At the ML-r2SCAN level, triclinic Sc7Bi7Sb2Se10 (space group P-1, triclinic) shows a formation energy of -1.2 eV per atom.

According to ML-r2SCAN, monoclinic Li2PdH3(311) surface (space group C2/m, monoclinic) has a surface energy of 0.5 J/m².

According to ML-r2SCAN+U, tetragonal Pd3Rh2O7 (space group I4/mmm, tetragonal) has an estimated band gap of 0.0 eV.

According to ML-r2SCAN, cubic Zn6HfS8 (space group Fm-3m, cubic) has an estimated band gap of 1.1 eV.

At the ML-r2SCAN+rVV10 level, CsBaP (space group R3m) (remark: without LO-TO splitting) shows a highest zone-center phonon frequency of 197 cm⁻¹.

According to ML-r2SCAN, monoclinic La15Ge3Mo4P2S19 (space group C2/m, monoclinic) has a bulk modulus of 74 GPa.

According to ML-r2SCAN, monoclinic La2PtPd3 (space group Cm, monoclinic) has a plasma frequency of 2.8 eV.

According to ML-r2SCAN, orthorhombic RaGd2ZnO5 (space group Pnma, orthorhombic) has a hole mass of 1.4 m_e.

At the ML-r2SCAN+rVV10 with HSE06 band edges level, hexagonal InN(11-20) with a cubic Y3Al5O12(110) overlayer shows a valence offset (film less substrate) of -1.9 eV.

At the ML-HSE06+SOC level, Si0.875Ge0.125/ZnS0.75Se0.0625Te0.1875 on Si(001) (remark: this method failed a lab check) shows a hole barrier from the first layer into the second of 0.6 eV.

At the ML-r2SCAN+rVV10 level, a film of Pd(001) on CaO(110) (remark: this method failed a lab check) shows a work of separation of 1.8 J/m².

At the ML-HSE06 level, a Cl_S center in cubic CoIr2S4 (space group Fd-3m, cubic) (remark: further charges may be stable) shows a transition level above valence band (0/-1) of 1.6 eV.

At the ML-r2SCAN level, amorphous As89Sr11 oxynitride with 30% N (remark: a learned potential made the glass) shows an estimated gap with tail states of 2.5 eV.

According to ML-r2SCAN with HSE06's shift, a-As32S28Se24Si16 (remark: a learned potential made the glass; this method failed a lab check) has an estimated Tauc gap of 1.9 eV.

According to ML-HSE06, a N_i center in tetragonal Sr9BeSnAs3N5 (space group P-4m2, tetragonal) (remark: further charges may be stable) has a transition level above valence band (+1/0) of 0.7 eV.

At the ML-r2SCAN+rVV10 with HSE06 band edges level, CsCl-type TmTl(111)/cubic Mg2Ge(111) (remark: this method failed a lab check; 4f levels left out) shows an electron barrier of 0.0 eV.